# Learned estimates of DFT results for materials that may not exist

ML-r2SCAN meta-GGA predicts that cubic MnGaCr4S8 in F-43m (remark: without LO-TO splitting) has a top zone-centre optical mode of 368 1/cm.
ML-r2SCAN meta-GGA predicts that cubic Ag2Ir2O7 in Fd-3m (remark: without LO-TO splitting) has a top zone-centre optical mode of 707 1/cm.